Values estimated by a neural network for real and hypothetical materials.

We ran ML-HSE06 on a (10-14) slab of rhombohedral Ba₃C₂PtO₉ (R-3m) (from the bulk band edges) and found that its ionization energy is 5.69 eV. We ran ML-r²SCAN on a (211) slab of tetragonal ordered Ta₀.₆₂₅Nb₀.₃₇₅ (P4/mmm) and found that its work function is 3.95 eV. We ran ML-HSE06 on a (010) slab of triclinic Sr₈Al₁₀O₄₁B₁₂ (P-1) (from the bulk band edges) and found that its ionization energy is 6.82 eV. We ran ML-DD-RSH-CAM on H in an interstitial position in orthorhombic Ba₃Sb₂O (Pbam) (remark: further charges may be stable) and found that its transition level above valence band (+1/0) is 0.81 eV. When C20H20MnCl2O8 (P-1) is calculated with ML-r2SCAN+rVV10, the mean electron effective mass is 7.5 m_e. When a (012) slab of orthorhombic Ga₃Mg₇Sb₃S₇ (Pmm2) is calculated with ML-r²SCAN, the surface energy is 0.58 J/m2. When orthorhombic Al₂TcCo₃ (Cmmm) is calculated with ML-r²SCAN, the estimated band gap is 0.00 eV. We ran ML-r2SCAN+rVV10 on CuAl2SiTe6 (P1) and found that its estimated band gap is 0.00 eV. When the β-Al₀.₇₅Ga₁.₂₅O₃–β-AlIn₀.₅Ga₀.₅O₃ heterointerface, coherently strained to (010)-oriented β-Al₁.₅In₀.₅O₃ is calculated with an ML model of a dielectric-dependent hybrid + SOC (remark: this method failed a lab check), the electron barrier from the first layer into the second is -0.76 eV. We ran ML-r²SCAN on tetragonal Ho₃Si₄AgBiP₃ (P-4m2) and found that its shear modulus is 46.4 GPa. We ran ML-r2SCAN+rVV10 on amorphous K46Te35Se19 (remark: a learned potential made the glass) and found that its density is 4.40 g/cm³. When tetragonal Y₂Fe₄ZnSi (P4/mmm) is calculated with ML-r²SCAN, the estimated band gap is 0.00 eV.